Properties predicted by machine learning for materials that may not exist.

[ML-r2SCAN+rVV10] In1 S3 Sc1 (space group Pnma, no. 62), sulfur–indium anti-site defect pair, charge: 0: formation energy of a pair of neighbouring anti-site defects = 3.70 eV
[ML-r2SCAN+rVV10] CaPtBi (space group F-43m), Pt and Bi on each other's sites, charge: 0: formation energy of a pair of neighbouring anti-site defects = 2.63 eV
[ML-DFT-r2SCAN] As2 Ba2 Cd1 (space group Ibam, no. 72), cadmium–barium anti-site defect pair, charge: 0: formation energy of a pair of neighbouring anti-site defects = 2.51 eV
[ML-r2SCAN+rVV10] As2 Mn1 Ti1 (space group P-3m1, no. 164), arsenic–manganese anti-site defect pair, charge: 0: formation energy of a pair of neighbouring anti-site defects = 3.74 eV
[ML-DFT-r2SCAN] Hg1 Pt2 (space group P-3m1, no. 164), mercury–platinum anti-site defect pair, charge: 0: formation energy of a pair of neighbouring anti-site defects = 0.61 eV
[ML-DFT-r2SCAN] Cd3 In2 S6 (space group R3, no. 146), sulfur–cadmium anti-site defect pair, charge: 0: formation energy of a pair of neighbouring anti-site defects = 3.43 eV
[ML-DFT-r2SCAN] KRh2Sn (space group P63/mmc), Rh and K on each other's sites, charge: 0: formation energy of a pair of neighbouring anti-site defects = 2.94 eV
[ML-r2SCAN+rVV10] cubic AlSb, aluminum–antimony anti-site defect pair, charge: 0: formation energy of a pair of neighbouring anti-site defects = 2.85 eV
[ML-DFT-r2SCAN] NaPtIrO6 (space group P-31c), Ir and Na on each other's sites, charge: 0: formation energy of a pair of neighbouring anti-site defects = 3.56 eV
[ML-DFT-r2SCAN] Zr4RhN2 (space group Cmcm), Zr and Rh on each other's sites, charge: 0: formation energy of a pair of neighbouring anti-site defects = 3.99 eV
[ML-DFT-r2SCAN] Cu1 Mg6 Rh5 (space group Immm, no. 71), rhodium–copper anti-site defect pair, charge: 0: formation energy of a pair of neighbouring anti-site defects = 0.21 eV
[ML-DFT-r2SCAN] Cu2Cr3ScTe8 (space group Pmna), Cr and Sc on each other's sites, charge: 0: formation energy of a pair of neighbouring anti-site defects = 0.13 eV
[ML-r2SCAN+U] CsNaFe9(PO4)6F2 (space group P-1), Fe and P on each other's sites, charge: 0: formation energy of a pair of neighbouring anti-site defects = 2.76 eV
[ML-DFT-r2SCAN] BaAg2O4 (space group I41/a), Ba and Ag on each other's sites, charge: 0: formation energy of a pair of neighbouring anti-site defects = 4.13 eV
[ML-DFT-r2SCAN] ordered Al0.25In0.375Ga0.375P (space group P21, no. 4), aluminum–gallium anti-site defect pair, charge: 0: formation energy of a pair of neighbouring anti-site defects = -0.10 eV
[ML-r2SCAN+rVV10] Pt1 S2 (space group P-3m1, no. 164), platinum–sulfur anti-site defect pair, charge: 0: formation energy of a pair of neighbouring anti-site defects = 3.56 eV
[ML-DFT-r2SCAN] Ag6AuSn2 (space group C2/c), Ag and Sn on each other's sites, charge: 0: formation energy of a pair of neighbouring anti-site defects = 0.02 eV
[ML-DFT-r2SCAN] Ti4V2Al3N3 (space group C2/c), V and Ti on each other's sites, charge: 0: formation energy of a pair of neighbouring anti-site defects = 0.35 eV
[ML-DFT-r2SCAN] Al20 La1 V2 (space group Fd-3m, no. 227), aluminum–vanadium anti-site defect pair, charge: 0: formation energy of a pair of neighbouring anti-site defects = 1.81 eV
[ML-r2SCAN+rVV10] Cs1 S2 Sb1 (space group P-1, no. 2), cesium–antimony anti-site defect pair, charge: 0: formation energy of a pair of neighbouring anti-site defects = 1.13 eV
[ML-r2SCAN+rVV10] ordered In0.5Al0.5P (space group R3m, no. 160), aluminum–indium anti-site defect pair, charge: 0: formation energy of a pair of neighbouring anti-site defects = -0.20 eV
[ML-DFT-r2SCAN] ZrVCo4 (space group F-43m), Co and Zr on each other's sites, charge: 0: formation energy of a pair of neighbouring anti-site defects = 0.78 eV
[ML-DFT-r2SCAN] Ge1 O3 Zr1 (space group R-3, no. 148), zirconium–germanium anti-site defect pair, charge: 0: formation energy of a pair of neighbouring anti-site defects = 3.03 eV
[ML-DFT-r2SCAN] Zr3Nb2Ga2W3 (space group I4/mmm), W and Nb on each other's sites, charge: 0: formation energy of a pair of neighbouring anti-site defects = -0.20 eV
[ML-DFT-r2SCAN] Cu2 O14 Sr9 Zn4 (space group C2/m, no. 12), copper–zinc anti-site defect pair, charge: 0: formation energy of a pair of neighbouring anti-site defects = 1.41 eV
[ML-r2SCAN+rVV10] ordered AgIn0.5Al0.5Te2 (space group I-4, no. 82), aluminum–indium anti-site defect pair, charge: 0: formation energy of a pair of neighbouring anti-site defects = 0.05 eV
[ML-DFT-r2SCAN] Te1 Zr3 (space group Pm-3n, no. 223), tellurium–zirconium anti-site defect pair, charge: 0: formation energy of a pair of neighbouring anti-site defects = 1.74 eV
[ML-r2SCAN+rVV10] Al1 Ge1 S3 (space group P-31m, no. 162), germanium–aluminum anti-site defect pair, charge: 0: formation energy of a pair of neighbouring anti-site defects = 2.12 eV
[ML-DFT-r2SCAN] Ti7MoN8 (space group Fm-3m), Mo and Ti on each other's sites, charge: 0: formation energy of a pair of neighbouring anti-site defects = -0.17 eV
[ML-DFT-r2SCAN] Ag1 Al1 Se2 (space group R-3m, no. 166), silver–aluminum anti-site defect pair, charge: 0: formation energy of a pair of neighbouring anti-site defects = 2.04 eV
[ML-r2SCAN+U] Ba1 Mn2 O5 Y1 (space group P4/nmm, no. 129), manganese–yttrium anti-site defect pair, charge: 0: formation energy of a pair of neighbouring anti-site defects = 2.16 eV
[ML-DFT-r2SCAN] Li3CrO2F4 (space group P21), F and O on each other's sites, charge: 0: formation energy of a pair of neighbouring anti-site defects = 0.73 eV